# Machine-learning estimates

Calculations on F in an interstitial position (F_i) in Sr3P4 [#43] (at the chemical potential limit most favorable to the defect) with ML-r2SCAN+rVV10 with HSE06 band edges (remark: further charges may be stable) yield a formation energy with Fermi level in mid gap of 1.02 eV.
Calculations on Se on As's site in Mg2AsN3 [Cmc21] with an ML model of the study of a defect (r2SCAN, against HSE06's band edges, with one trapped carrier's self-interaction removed) (remark: further charges may be stable) yield a defect's formation energy in mid-gap, under the growth that favours it of 2.84 eV.